Compound, Symmetry, System, Method, Surface energy γ [J m⁻²]
Tl2AgRh7, P4mm, (210) surface, ML-r2SCAN meta-GGA, 1.39
Sc2HfTiP4(111) surface, P2/m, -, ML-r2SCAN meta-GGA, 0.92
SrCaAu2Bi2(0001) surface, P-3m1, -, ML-r2SCAN+rVV10, 0.82
La6Ti3Pd, R3, (10-11) surface, ML-r2SCAN meta-GGA, 0.85